A fitted model's guesses for real and hypothetical materials:

formula  symmetry  method  Poisson ratio
Ca5Zn4Ga  P4/mmm  ML-DFT (r2SCAN)  0.226